Estimated by a model fitted to DFT

Compound, Method, Remark, Work of separation [J/m²]
cubic LaMg(110) with a tetragonal Co2B(211) overlayer, surrogate r2SCAN+rVV10, -, 3.3
Y(0001) on top of fluorite-structured CoSi2(111), surrogate r2SCAN+rVV10, "this method has passed no lab check, and failed one on pairs that react", 3.9
Im-3m Li(100) on Fd-3m ScNi2(110), surrogate r2SCAN+rVV10, -, 2.2
α-Th(111) with a tetragonal Zr2Ni(110) overlayer, surrogate r2SCAN+rVV10, -, 2.7
monoclinic Ta2O5(100) with a tetragonal Mo5Si3(101) overlayer, surrogate r2SCAN+rVV10, this method failed a lab check: work of separation, 1.8
hexagonal C(0001) with a L12-ordered CuAu3(100) overlayer, surrogate r2SCAN+rVV10, -, 0.5
cubic La2O3(110) with a cubic GaN(110) overlayer, surrogate r2SCAN+rVV10, -, 1.4
rhombohedral Ni3Se2(11-20) with a MAX-phase Zr2InN(10-10) overlayer, surrogate r2SCAN+rVV10, -, 2.6
monazite-type LaVO4(010) with a hexagonal Zr(0001) overlayer, surrogate r2SCAN+rVV10, this method failed a lab check: work of separation, 2.4
P42/mnm RuO2(100) on Fm-3m NdTe(100), surrogate r2SCAN+rVV10, -, 2.5
α-W(100) with a cubic V3Si(100) overlayer, surrogate r2SCAN+rVV10, -, 6.1
Fm-3m DyH2(110) on Pna21 CdP2(100), surrogate r2SCAN+rVV10, this method failed a lab check: work of separation, 1.2
Fm-3m Rh2P(110) on Pm-3m MgPd(111), surrogate r2SCAN+rVV10, -, 3
cubic FeSi(100) with a tetragonal CoPt(001) overlayer, surrogate r2SCAN+rVV10, this method failed a lab check: work of separation, 4.2
tetragonal V3B2(110) with a face-centered cubic Ag(100) overlayer, surrogate r2SCAN+rVV10, -, 3.2
rhombohedral MgTiO3(01-12) with a hexagonal Ru(10-11) overlayer, surrogate r2SCAN+rVV10, this method failed a lab check: work of separation, 1.9
α-Co2Si(101) with a hexagonal Ta2GaC(0001) overlayer, surrogate r2SCAN+rVV10, -, 5.7
InSe(0001) (P6_3/mmc) with a β-Co(110) overlayer, surrogate r2SCAN+rVV10, this method failed a lab check: work of separation, 1.3
P63/mmc Hf(0001) on P6/mmm YCu5(0001), surrogate r2SCAN+rVV10, -, 3.6
cubic HfC(100) with an orthorhombic Ta5B6(010) overlayer, surrogate r2SCAN+rVV10, -, 4.7
hexagonal MoP(10-10) with an orthorhombic BaPd(111) overlayer, surrogate r2SCAN+rVV10, -, 2.2
hexagonal GaN(10-10) with a hexagonal NbB2(11-20) overlayer, surrogate r2SCAN+rVV10, this method failed a lab check: work of separation, 2.7
tetragonal NbPd3(101) with a cubic TiW(100) [bcc (100)] overlayer, surrogate r2SCAN+rVV10, -, 4.6
tetragonal Pd4Se(110) with an α-Ta(110) overlayer, surrogate r2SCAN+rVV10, -, 5
tetragonal Cr5B3(001) with a hexagonal Tb(10-10) overlayer, surrogate r2SCAN+rVV10, -, 4.2
rhombohedral CdCN2(11-20) with a cubic Fe(110) overlayer, surrogate r2SCAN+rVV10, this method failed a lab check: work of separation, 1.6
I-42d AgGaTe2(101) on Pm-3m Rb3AuO(110), surrogate r2SCAN+rVV10, -, 0.5
P63/m Nb3Te4(10-10) on R-3m Y2C(10-14), surrogate r2SCAN+rVV10, -, 1.8
tetragonal FePt(001) with a tetragonal CuAl2(110) overlayer, surrogate r2SCAN+rVV10, -, 4.7
P-3m1 Pr2O2Se(0001) on P-3m1 Ac2O3(01-11), surrogate r2SCAN+rVV10, -, 1.4
face-centered cubic Au(100) with a tetragonal Ti5Se4(100) overlayer, surrogate r2SCAN+rVV10, -, 1.3
orthorhombic In4Te3(010) with a chalcopyrite CuInTe2(110) overlayer, surrogate r2SCAN+rVV10, -, 0.4